Predictions of a model fitted to DFT for possibly hypothetical materials

Ru2Zn [P6_3/mmc]
functional: ML-r2SCAN
estimated band gap: 0.0 eV

Ba5P3 [C2/m]
functional: ML-r2SCAN+rVV10
estimated band gap: 0.0 eV

Li3NbO4 [P-1]
functional: ML-r2SCAN
estimated band gap: 4.4 eV

GeSi7C8 [P-3m1]
functional: ML-r2SCAN
estimated band gap: 1.9 eV